Surrogate-model predictions for possibly hypothetical materials (not first-principles results)

Compound  Symmetry  Case  Functional  Surface energy per unit area [J/m²]
W₈Fe₁₈Mn₆YSr₃ (111)  Fmm2, #42  -  ML-DFT (r2SCAN)  1.79
HgCa₂O₂Br₂ (31-1)  C2/m, #12  -  ML-DFT (r2SCAN)  0.34
TaHfLaO₆ (001)  P2₁/c, #14  -  ML-r²SCAN+rVV10  1.35
Zr3Nb2Mo  P21/m  (101) surface  ML-DFT (r2SCAN)  1.94
MnNi₃O₄ (100)  I4/mmm, #139  -  ML-r²SCAN+U  0.96
InTiHfC (0001)  P-3m1, #164  -  ML-DFT (r2SCAN)  1.84
MnCr₃Zr₂ (010)  C2/m, #12  -  ML-DFT (r2SCAN)  2.06
FePd₄S₄ (112)  I-42m, #121  -  ML-DFT (r2SCAN)  0.62
CdLi₃BrCl₄ (11-21)  P3m1, #156  -  ML-DFT (r2SCAN)  0.22
Ta5C3N3  P-31m  (10-11) surface  ML-DFT (r2SCAN)  1.82
Pt₈Sc₃Ca₃ (123)  Immm, #71  -  ML-DFT (r2SCAN)  1.25
Ir₂USi₂ (001)  P4/nmm, #129  -  ML-DFT (r2SCAN)  2.05
AuBiSnHg (0001)  R3m, #160  -  ML-r²SCAN+rVV10  0.51
perovskite RhGdO₃ (021)  -  -  ML-DFT (r2SCAN)  1.88
FeS₂O₄ (001)  P2₁/m, #11  -  ML-DFT (r2SCAN)  0.15
SnGa₃Ca₂ (001)  Cm, #8  -  ML-DFT (r2SCAN)  0.63
Zn₆Pt₂Mn (10-1)  C2/m, #12  -  ML-DFT (r2SCAN)  1.25
Zr₂O₂Te (0001)  P-3m1, #164  -  ML-DFT (r2SCAN)  0.52
Ga₂RuTiSmIn (001)  P4/nmm, #129  -  ML-DFT (r2SCAN)  0.84
Sc5Pd2Ta3Os10  I4/mmm  (107) surface  ML-DFT (r2SCAN)  2.73
LaFe₅Ge₆PtO (108)  Pmmn, #59  -  ML-DFT (r2SCAN)  1.07
Zr₂C (111)  Fd-3m, #227  -  ML-DFT (PBEsol)  2.25
AlIn₂Ba₂ (101)  C2/m, #12  -  ML-DFT (r2SCAN)  0.52
BaLa5Te8  I-4  (101) surface  ML-r²SCAN+rVV10  0.65
BaSrCeBiO6  P-1  (101) surface  ML-DFT (r2SCAN)  0.69
Ta8Ca  I4/mmm  (001) surface  ML-DFT (r2SCAN)  0.90
Cr5Co4Ge  C2/m  (31-2) surface  ML-DFT (r2SCAN)  2.26
Sn₂Mg₃Sr (40-1)  C2/m, #12  -  ML-DFT (r2SCAN)  0.63
BiPu₂EuI₃ (11-23)  P3₁21, #152  -  ML-DFT (r2SCAN)  0.27
Sc24Ir3Pd8Ru  Amm2  (100) surface  ML-DFT (r2SCAN)  1.33
Cu₅P (110)  C2/m, #12  -  ML-DFT (r2SCAN)  1.16
NH4(HF)4F  I41/a  (112) surface  ML-r²SCAN+rVV10  0.22